TaO1.52N0.65 deposited on Ge7Sn was studied in ML-r²SCAN with hybrid band edges (remark: a learned potential made the glass; this method failed a lab check), where its electron barrier equals 1.50 eV.
Within ML-r²SCAN with hybrid band edges, TiO1.22N0.52 deposited on Si3Ge (remark: a learned potential made the glass; this method failed a lab check) is found to have an electron barrier of 0.04 eV.
Within ML-r²SCAN with hybrid band edges, Si0.6Y0.4N1.2 deposited on Ga2AsSb (remark: a learned potential made the glass; this method failed a lab check) is found to have an electron barrier of 1.90 eV.
Si0.8Sm0.2O1.9 deposited on 1L-MoS2 was studied in ML-r²SCAN with hybrid band edges (remark: a learned potential made the glass; this method failed a lab check; 4f levels left out), where its electron barrier equals 2.84 eV.
AlNbO4 deposited on InGaP2 was studied in ML-r²SCAN with hybrid band edges (remark: a learned potential made the glass; this method failed a lab check), where its electron barrier equals 1.15 eV.
Within ML-r²SCAN with hybrid band edges, amorphous Hf0.7Al0.3O1.35N0.34 on GaN (remark: a learned potential made the glass; this method failed a lab check) is found to have an electron barrier of 1.53 eV.
Sm0.9Si0.1O1.55 deposited on 1L-WSe2 was studied in ML-r²SCAN with hybrid band edges (remark: a learned potential made the glass; this method failed a lab check; 4f levels left out), where its electron barrier equals 2.65 eV.
Zn0.9Ta0.1O1.15 deposited on 1L-MoTe2 was studied in ML-r²SCAN with hybrid band edges (remark: a learned potential made the glass; this method failed a lab check), where its electron barrier equals 0.30 eV.
Sc2Ti2O7 deposited on Si3Ge was studied in ML-r²SCAN with hybrid band edges (remark: a learned potential made the glass; this method failed a lab check), where its electron barrier equals 0.76 eV.
Within ML-r²SCAN with hybrid band edges, Ta0.8Si0.2O2.4 deposited on 4H-SiC (remark: a learned potential made the glass; this method failed a lab check) is found to have an electron barrier of 0.51 eV.
Within ML-r²SCAN with hybrid band edges, Ta0.6La0.4O2.1 deposited on GaN (remark: a learned potential made the glass; this method failed a lab check) is found to have an electron barrier of 1.69 eV.
Dy0.7Ho0.3O1.5 deposited on GaN was studied in ML-r²SCAN with hybrid band edges (remark: a learned potential made the glass; this method failed a lab check; 4f levels left out), where its electron barrier equals 1.25 eV.
Ti0.6Hf0.4O1.71N0.19 deposited on GaAs was studied in ML-r²SCAN with hybrid band edges (remark: a learned potential made the glass; this method failed a lab check), where its electron barrier equals 0.78 eV.
Within ML-r²SCAN with hybrid band edges, amorphous Zr0.8Si0.2O1.71N0.19 on 4H-SiC (remark: a learned potential made the glass; this method failed a lab check) is found to have an electron barrier of 0.47 eV.
Within ML-r²SCAN with hybrid band edges, La0.7Nd0.3O1.5 deposited on 1L-WS2 (remark: a learned potential made the glass; this method failed a lab check; 4f levels left out) is found to have an electron barrier of 3.36 eV.
MgO0.86As0.1 deposited on 4H-SiC was studied in ML-r²SCAN with hybrid band edges (remark: a learned potential made the glass; this method failed a lab check), where its electron barrier equals -0.66 eV.
amorphous Hf0.7Ge0.3O1.7 on GaN was studied in ML-r²SCAN with hybrid band edges (remark: a learned potential made the glass; this method failed a lab check), where its electron barrier equals 1.71 eV.
Sn0.8Mg0.2O1.8 deposited on Ga2AsP was studied in ML-r²SCAN with hybrid band edges (remark: a learned potential made the glass; this method failed a lab check), where its electron barrier equals -1.27 eV.
amorphous Ti2Ta2O9 on GaN was studied in ML-r²SCAN with hybrid band edges (remark: a learned potential made the glass; this method failed a lab check), where its electron barrier equals 0.92 eV.
Within ML-r²SCAN with hybrid band edges, BeO0.61N0.26 deposited on 1L-MoS2 (remark: a learned potential made the glass; this method failed a lab check) is found to have an electron barrier of 3.56 eV.
Within ML-r²SCAN with hybrid band edges, GexSi1−xO2 (x = 0.8) deposited on 1L-MoS2 (remark: a learned potential made the glass; this method failed a lab check) is found to have an electron barrier of 1.20 eV.
amorphous Al1O1.29N0.14 on InGaP2 was studied in ML-r²SCAN with hybrid band edges (remark: a learned potential made the glass; this method failed a lab check), where its electron barrier equals 2.10 eV.
Within ML-r²SCAN with hybrid band edges, Al0.9Zr0.1O1.55 deposited on GaN (remark: a learned potential made the glass; this method failed a lab check) is found to have an electron barrier of 2.57 eV.
Ti0.8B0.2O1.9 deposited on 1L-MoSe2 was studied in ML-r²SCAN with hybrid band edges (remark: a learned potential made the glass; this method failed a lab check), where its electron barrier equals 0.12 eV.